Estimates for ideal, clean interfaces

TmAu (100) deposited on Pt (100); ML-estimated r2SCAN+rVV10; work of separation (WoS): 5.2 J m⁻²
Ta4AlC3 (0001) deposited on NiAl (111); ML-estimated r2SCAN+rVV10; work of separation (WoS): 4.5 J m⁻²
CrB4 (100) deposited on NaCl (100); ML-estimated r2SCAN+rVV10 (remark: this method failed a lab check: work of separation); work of separation (WoS): 1.4 J m⁻²
ZrS2 (0001) deposited on GaAsO4 (0001); ML-estimated r2SCAN+rVV10; work of separation (WoS): 0.5 J m⁻²
SrAg5 (10-10) deposited on Co2Si (101); ML-estimated r2SCAN+rVV10; work of separation (WoS): 2.4 J m⁻²
In (001) deposited on SrRuO3 (010); ML-estimated r2SCAN+rVV10; work of separation (WoS): 1.7 J m⁻²
Re (0001) coating on BN (110) (zinc blende structure); ML-estimated r2SCAN+rVV10 (remark: this method failed its lab check); interfacial cleavage energy: 2.4 J m⁻²
CuInSe2 (110) deposited on MgGeAs2 (110); ML-estimated r2SCAN+rVV10; work of separation (WoS): 1.3 J m⁻²
TiO (001) deposited on Cr3C (010); ML-estimated r2SCAN+rVV10; work of separation (WoS): 3.8 J m⁻²
Cmcm YSi(010) on Pnma ThS2(001); ML-estimated r2SCAN+rVV10 (remark: this method failed a lab check: work of separation); work of separation (WoS): 1.5 J m⁻²
PaAs2 (001) deposited on ZnIn2Se4 (100); ML-estimated r2SCAN+rVV10 (remark: this method failed a lab check: work of separation); work of separation (WoS): 0.7 J m⁻²
ZnCN2 (110) deposited on NaCl (110); ML-estimated r2SCAN+rVV10; work of separation (WoS): 0.5 J m⁻²